- Ga4Ni3Mg2 (Fmmm, no. 69): ML-r²SCAN bulk resistivity at room temperature 16.7 μΩ-cm
- Rh2Ni8Ge (C2/m, no. 12): ML-r²SCAN formation enthalpy -0.05 eV atom⁻¹
- lanthanum tantalate (P21/c, no. 14), P_O defect, at the chemical potential limit most favorable to the defect: ML-r2SCAN with HSE06 band edges (remark: further charges may be stable) E_form (EF at midgap) 1.69 eV
- Sr3K2Br8 (C2/m, no. 12), Va_Br defect: ML-DD-RSH-CAM (remark: further charges may be stable) E(+1/0) - E_VBM 5.80 eV
- Mg5Ti7Pd15Rh9 (Cmcm), (010) surface: ML-BEEF-vdW, on RPBE's structures BEEF-vdW adsorption energy of CO -0.94 eV
- GdSi on β-Ga2O3(100): ML-r2SCAN with HSE06 band edges (remark: this method failed a lab check; 4f levels left out) Schottky barrier Φn 0.04 eV
- KSbP2Se6 (P1, no. 1): ML-r²SCAN mh* 1.70 m0
- cubic LaAlO3(110)/Ag2SO4(011) heterojunction: ML-r2SCAN+rVV10 with HSE06 band edges valence-band edge of LaAlO3 above that of Ag2SO4 0.65 eV
- a-SiO2/a-HfO2 (oxide layer: 75% Ba + 25% Mo): ML-r²SCAN (remark: a learned potential made the glass; this method failed a lab check; the HfO2 is largely crystalline) gate threshold voltage shift -1.148 V
- iridium (Fm-3m, no. 225), dilute Fe dopant: ML-r²SCAN dissolution energy from the elemental solute -0.38 eV
- Bi3RaO (Pm-3m): ML-r2SCAN+rVV10, quasi-harmonic to first order direction-averaged linear expansion coefficient αL(300 K) computed with the r2SCAN functional 19.6 ×10⁻⁶ K⁻¹
- IrCuF6 (C2/c, no. 15): ML-r²SCAN mh* 6.5 m0
- Mg3ScS4 (I4/mmm), (301) surface: ML-r2SCAN+rVV10 workfunction 2.61 eV
- tetraarsenic pentasulfide (P21/m, no. 11), Mo_i defect: an ML model of the study of a defect (r2SCAN+rVV10, against HSE06's band edges) (remark: further charges may be stable) E_f(defect) at EF = (EV + EC)/2 for the most favorable chemical potentials 3.31 eV
- Mo(110)/1L WSSe (S side down) contact: ML-r2SCAN+rVV10 Wad (unrelaxed) 1.61 J m⁻²
- Pd3Au on top of amorphous Al2O3, with 7 interfacial O atoms per nm²: ML-r²SCAN (remark: a learned potential made the glass; this method failed a lab check) effective gate work function φm,eff 6.48 eV
- melt-quenched amorphous C52Si48 (mass density 2.440 g cm⁻³): ML-r²SCAN (remark: a learned potential made the glass) zero-frequency dielectric constant 11.9
- MgCN2(01-12) contacted by ScPt(110): ML-r2SCAN+rVV10 with HSE06 band edges (remark: this method failed a lab check) Schottky barrier Φn 1.88 eV
- Ti3LaGe2(112) surface (I4mm, no. 107): ML-r²SCAN workfunction 3.65 eV
- Cu6PtO8 (Fm-3m), Cu migration by the vacancy mechanism, charge: 2, path: the easiest: ML-HSE06 on a learned potential's paths migration barrier Em 0.94 eV
- NaBr(100)/KF(100), lattice match 2: ML-r2SCAN+rVV10 (remark: this method failed a lab check) ideal work of separation 0.21 J m⁻²
- N2H7AlF4 (P-1, no. 2): ML-r2SCAN+rVV10 average electron effective mass 0.54 m0
- CsAsSe2 (Pbca), P on Se's site: ML-HSE (remark: further charges may be stable) E(0/-1) - E_VBM 0.88 eV
- HfNi on top of amorphous Al2O3: ML-r²SCAN (remark: a learned potential made the glass) W_sep (unrelaxed) 3.08 J m⁻²